Estimated by a model fitted to DFT

Q: What does surrogate HSE give for the oxygen–bismuth complex (O_Ge–Bi_Ge) in diamond-cubic germanium (remark: shallow levels aren't counted)?
A: The (0/−) CTL above the VBM is 0.5 eV.